Neural-network predictions (not first-principles results)

ML-r2SCAN+rVV10 with HSE06 band edges gives the fcc Cu(100)/orthorhombic Sr₂Sn(001) contact (remark: this method failed a lab check) an electron injection barrier of 0.3 eV.
ML-r2SCAN+rVV10 predicts that monoclinic C₅H₈O₃ in C2/c has a predicted E_g of 5.6 eV.
ML-DFT (r2SCAN) gives amorphous Zr60Ga40 oxide (remark: a learned potential made the glass) an ε_s of 19.
ML-DFT (r2SCAN) gives HfV on amorphous ZrO2 (remark: a learned potential made the glass) a work of adhesion W_ad for rigid separation of 4.4 J m⁻².
ML-r2SCAN+rVV10 gives orthorhombic MgCs₃Br₅ in Pnma (remark: without LO-TO splitting) a highest-frequency Γ mode without LO–TO splitting of 324 1/cm.
ML-DFT (r2SCAN) predicts that a dilute Al solute in Ta in Im-3m has a ΔH_sol (elemental solute reference) of -0.4 eV.
ML-r2SCAN+rVV10 predicts that a (112̄0)-oriented trigonal YbCdO₂H₂Cl₂ surface in P3m1 has a surface energy of 0.5 J m⁻².
ML-DFT (r2SCAN) gives a (130)-oriented orthorhombic CaBaGeO₄ surface in P2₁2₁2₁ a valence band maximum below the vacuum level of 5.4 eV.
ML-r2SCAN+rVV10 with HSE06 band edges predicts that P-3m1 Ta2C(01-11) on Fdd2 Ag2O3(010) (remark: this method failed a lab check) has an electron injection barrier of 0.4 eV.
ML-r2SCAN+rVV10 gives amorphous Zn60Si17Hf12Sr11 oxynitride with 48% N (remark: a learned potential made the glass) a per-atom formation energy of -1.6 eV per atom.
ML-r2SCAN+rVV10 gives amorphous Sb85In15 oxide (remark: a learned potential made the glass) a mass density of 5.9 g/cm3.
ML-r2SCAN+U predicts that Ba2CoTeO6 in Fm-3m has a hole effective mass of 3.2 m₀.
ML-DFT (r2SCAN) predicts that monoclinic NbTa₃C in C2/m has an elastic shear modulus of 86 GPa.
ML-hybrid DFT (HSE06) gives a (001)-oriented monoclinic Sr₃Si₂O₇ surface in P2₁/c (from the bulk band edges) a valence band maximum below the vacuum level of 6.1 eV.
ML-r2SCAN+rVV10 predicts that Ta₀.₄₉Nb₀.₂₇Zr₀.₁₃Ga₀.₁₁O₂.₃₃ glass (remark: a learned potential made the glass) has a per-atom formation energy of -3.0 eV per atom.
ML-hybrid DFT (HSE06) gives a (010)-oriented triclinic CdBaP₂O₇ surface in P1̄ (from the bulk band edges) a valence band maximum below the vacuum level of 8.1 eV.